Pa$_2$Ru$_3$W$_4$C$_{15}$ (Cmmm, no. 65) / ML-r2SCAN / Poisson's ratio σ 0.248
In$_5$Ge$_2$O$_{12}$ (C2/m, no. 12) / ML-r2SCAN / Poisson's ratio σ 0.345
Mg$_4$Zn$_2$In$_5$ (P2/m, no. 10) / ML-r2SCAN / Poisson's ratio σ 0.343
GeC (F-43m) / ML-r2SCAN / Poisson's ratio σ 0.178
NiPd$_5$Sb$_6$ (Immm, no. 71) / ML-r2SCAN / Poisson's ratio σ 0.370
Y2CuSi3 (Fmmm) / ML-r2SCAN / Poisson's ratio σ 0.198
Ca$_6$Zn$_5$O$_{15}$ (R32, no. 155) / ML-r2SCAN+U / Poisson's ratio σ 0.345
Al$_2$Ti$_2$CSb$_2$ (I2$_1$2$_1$2$_1$, no. 24) / ML-r2SCAN / Poisson's ratio σ 0.258